Estimated by a model fitted to DFT

Compound; Method; Remark; Result
I4/m Ga2Te5 (100)/R-3m KErS2 (0001) stack; ML-estimated r²SCAN+rVV10; -; work of interfacial separation 0.34 J/m2
C2/m Sr2Ru3O10 (10-1)/Pnma SrZrO3 (010) stack; ML-estimated r²SCAN+rVV10; this method failed a lab check: work of separation; work of interfacial separation 1.79 J/m2
P-3m1 CaZn2P2 (0001)/P63mc PbI2 (0001) stack; ML-estimated r²SCAN+rVV10; -; work of interfacial separation 0.22 J/m2
Fd-3m YNi2 (111)/P-3m1 ZrSe2 (0001) stack; ML-estimated r²SCAN+rVV10; this method failed a lab check: work of separation; work of interfacial separation 1.96 J/m2
P4/mmm FePt (100)/Fd-3m La2Hf2O7 (110) stack; ML-estimated r²SCAN+rVV10; this method failed a lab check: work of separation; work of interfacial separation 1.11 J/m2
Pm-3m YPd3 (100)/Pnma NiSi (011) stack; ML-estimated r²SCAN+rVV10; -; work of interfacial separation 3.63 J/m2
Im-3m Fe (111)/I-42d CaGeN2 (110) stack; ML-estimated r²SCAN+rVV10; this method failed a lab check: work of separation; work of interfacial separation 2.54 J/m2
Cmce Ga (111)/Cmcm YGe3 (001) stack; ML-estimated r²SCAN+rVV10; -; work of interfacial separation 1.59 J/m2
P63/mmc Sr(10-11) on P-3m1 CaCd2P2(10-11); ML-estimated r²SCAN+rVV10; this method failed a lab check: work of separation; work of interfacial separation 1.48 J/m2
P42/mnm TaO2 (110)/I41/amd YSi2 (001) stack; ML-estimated r²SCAN+rVV10; -; work of interfacial separation 1.3 J/m2
P63/mmc Ti (0001)/F-43m SiGe (110) stack; ML-estimated r²SCAN+rVV10; this method failed a lab check: work of separation; work of interfacial separation 3.57 J/m2
Sr (111) in contact with Nb-terminated 211 MAX-structured Nb2AlC (0001); ML-estimated r²SCAN+rVV10; this method has passed no lab check, and failed one on pairs that react; work of separation (WoS) 2.08 J/m2
C2/c GdNbO4 (110)/P42/mmc PtS (101) stack; ML-estimated r²SCAN+rVV10; -; work of interfacial separation 0.91 J/m2
I4/mcm W5Si3 (110)/Fm-3m Pb (110) stack; ML-estimated r²SCAN+rVV10; -; work of interfacial separation 2.08 J/m2
P4/nmm CaHBr(001) on P43212 Cu2S(101); ML-estimated r²SCAN+rVV10; -; work of interfacial separation 0.28 J/m2
P21/m Ta2Se3 (10-1)/Pm-3m ThTe (110) stack; ML-estimated r²SCAN+rVV10; -; work of interfacial separation 1.22 J/m2
Im-3m Fe (110)/P6/mmm TaB2 (10-11) stack; ML-estimated r²SCAN+rVV10; -; work of interfacial separation 3.95 J/m2
Pm-3m YAg (110)/I-42m Cu2ZnSiTe4 (001) stack; ML-estimated r²SCAN+rVV10; this method failed a lab check: work of separation; work of interfacial separation 1.5 J/m2
Cmcm LaRh (001)/I-42m Cu2CdSiTe4 (001) stack; ML-estimated r²SCAN+rVV10; this method failed a lab check: work of separation; work of interfacial separation 1.44 J/m2
P63/mmc Ru2B3 (10-11)/Pa-3 PdAs2 (100) stack; ML-estimated r²SCAN+rVV10; -; work of interfacial separation 2.43 J/m2
Fm-3m RbF (100)/P-4m2 InGaP2 (100) [zincblende (110)] stack; ML-estimated r²SCAN+rVV10; -; work of interfacial separation 0.41 J/m2
Pnma PtGe(001) on Cmcm CsCuO(110); ML-estimated r²SCAN+rVV10; this method failed a lab check: work of separation; work of interfacial separation 0.57 J/m2
I4/mmm TiAl3(112) on P6/mmm YB2(10-11); ML-estimated r²SCAN+rVV10; -; work of interfacial separation 2.56 J/m2
Pm-3m NdB6(111) on Pm-3m TmAu(110); ML-estimated r²SCAN+rVV10; -; work of interfacial separation 2.18 J/m2
Fd-3m Bi2Ir2O7 (110)/F-43m InAs (110) stack; ML-estimated r²SCAN+rVV10; this method failed a lab check: work of separation; work of interfacial separation 1.14 J/m2
Pnma LaBO3 (011)/Fd-3m Mg2GeO4 (111) stack; ML-estimated r²SCAN+rVV10; -; work of interfacial separation 2.25 J/m2
Cr (110) in contact with Ga2O3 (100) (β-gallia type); ML-estimated r²SCAN+rVV10; this method failed a lab check: a work of adhesion's change between two substrates; work of separation (WoS) 1.43 J/m2
Pb (111) in contact with fluorite-structured CdF2 (110); ML-estimated r²SCAN+rVV10; this method failed a lab check: a work of adhesion's change between two substrates; work of separation (WoS) 0.65 J/m2
P-1 HfZrO4 (101) [baddeleyite (-101)]/P-3m1 CaMg2N2 (10-11) stack; ML-estimated r²SCAN+rVV10; -; work of interfacial separation 1.72 J/m2
P6/mmm HfB2(11-20) on P63/mmc AlTi4N3(0001); ML-estimated r²SCAN+rVV10; -; work of interfacial separation 4.83 J/m2
P6222 NbGe2 (10-10)/I4/m Ti5Se4 (100) stack; ML-estimated r²SCAN+rVV10; -; work of interfacial separation 1.46 J/m2
TiAl (101) in contact with monoclinic tungsten trioxide-structured WO3 (010); ML-estimated r²SCAN+rVV10; this method failed a lab check: a work of adhesion's change between two substrates; work of separation (WoS) 2.69 J/m2